crystal; functional; remark; electron tunneling barrier [eV]
a-AlO0.91N0.39/GaN insulator-semiconductor interface; ML-r2SCAN with hybrid band edges; "a learned potential made the glass; this method failed a lab check"; 2.0
a-Hf0.8Y0.2O1.9/GaN insulator-semiconductor interface; ML-r2SCAN with hybrid band edges; "a learned potential made the glass; this method failed a lab check"; 1.8
a-Ti0.7La0.3O1.59N0.18/Si insulator-semiconductor interface; ML-r2SCAN with hybrid band edges; "a learned potential made the glass; this method failed a lab check"; 0.5
a-Si0.7Ti0.3S1.71N0.19/AlGaAs2 insulator-semiconductor interface; ML-r2SCAN with hybrid band edges; "a learned potential made the glass; this method failed a lab check"; 0.8
a-Ca0.8Y0.2O1.1/Si insulator-semiconductor interface; ML-r2SCAN with hybrid band edges; "a learned potential made the glass; this method failed a lab check"; 1.2
amorphous CaSiO3 on GaN; ML-r2SCAN with hybrid band edges; "a learned potential made the glass; this method failed a lab check"; 2.8
amorphous Ti0.9Lu0.1O1.95 on monolayer MoS2; ML-r2SCAN with hybrid band edges; "a learned potential made the glass; this method failed a lab check"; 0.6
a-Sc0.9Si0.1O1.55/Si insulator-semiconductor interface; ML-r2SCAN with hybrid band edges; "a learned potential made the glass; this method failed a lab check"; 1.7
a-Ti0.9Sc0.1O1.19N0.51/4H-SiC insulator-semiconductor interface; ML-r2SCAN with hybrid band edges; "a learned potential made the glass; this method failed a lab check"; -0.9
amorphous P0.7La0.3O2.2 on monolayer WSe2; ML-r2SCAN with hybrid band edges; "a learned potential made the glass; this method failed a lab check"; 2.7
a-Si0.6Zr0.4Te2/GaAs insulator-semiconductor interface; ML-r2SCAN with hybrid band edges; "a learned potential made the glass; this method failed a lab check"; 1.1
a-Sc0.8Y0.2O1.5/GaN insulator-semiconductor interface; ML-r2SCAN with hybrid band edges; "a learned potential made the glass; this method failed a lab check"; 1.6
a-Pr0.8Si0.2O1.6/SiGe insulator-semiconductor interface; ML-r2SCAN with hybrid band edges; "a learned potential made the glass; this method failed a lab check; 4f levels left out"; 2.5
a-Hf0.6Be0.4O1.16N0.29/GaN insulator-semiconductor interface; ML-r2SCAN with hybrid band edges; "a learned potential made the glass; this method failed a lab check"; 1.6
a-ScO1.29N0.14/GaAs insulator-semiconductor interface; ML-r2SCAN with hybrid band edges; "a learned potential made the glass; this method failed a lab check"; 1.8
amorphous Ba2Ta2O7 on Si; ML-r2SCAN with hybrid band edges; "a learned potential made the glass; this method failed a lab check"; 1.4